Estimated by a model fitted to DFT

{"compound": "Pm-3m LaPd3(110) on P-6m2 WN(10-10)", "method": "ML-r²SCAN+rVV10", "work of separation [J/m²]": 2.21}
{"compound": "rhombohedral Bi2Te3 (0001) grown on rhombohedral YOF (01-12)", "method": "ML-r²SCAN+rVV10", "work of separation [J/m²]": 0.27}
{"compound": "Pm-3m FeNi3(110) on Cmcm TiSi2(010)", "method": "ML-r²SCAN+rVV10", "work of separation [J/m²]": 5.02}
{"compound": "NiAl(110) on NiGe(111) (MnP structure)", "method": "ML-r²SCAN+rVV10", "remark": "this method has passed no lab check, and failed one on pairs that react", "work of separation [J/m²]": 2.62}
{"compound": "hexagonal Be (10-11) grown on rock-salt KH (100)", "method": "ML-r²SCAN+rVV10", "remark": "this method failed a lab check: work of separation", "work of separation [J/m²]": 0.51}
{"compound": "orthorhombic CaZrO3 (001) grown on cubic RbBr (110)", "method": "ML-r²SCAN+rVV10", "work of separation [J/m²]": 0.54}
{"compound": "orthorhombic ZrGe2 (001) grown on C49 ZrSi2 (001)", "method": "ML-r²SCAN+rVV10", "work of separation [J/m²]": 3.23}
{"compound": "Nb (110) coating on YB6 (111)", "method": "ML-r²SCAN+rVV10", "remark": "this method has passed no lab check, and failed one on pairs that react", "work of separation [J/m²]": 3.77}
{"compound": "P63/mmc AgAlO2(11-20) on Pbcn BiVO4(001)", "method": "ML-r²SCAN+rVV10", "work of separation [J/m²]": 1.38}
{"compound": "P42/mnm CrO2(101) on Fm-3m LaH2(111)", "method": "ML-r²SCAN+rVV10", "work of separation [J/m²]": 3.35}
{"compound": "rhombohedral Ni3Se2 (01-12) grown on zinc-blende ZnTe (110)", "method": "ML-r²SCAN+rVV10", "remark": "this method failed a lab check: work of separation", "work of separation [J/m²]": 0.98}
{"compound": "trigonal Zr5Te6 (11-20) grown on tetragonal InGaAs2 (100) [zincblende (110)]", "method": "ML-r²SCAN+rVV10", "remark": "this method failed a lab check: work of separation", "work of separation [J/m²]": 1.01}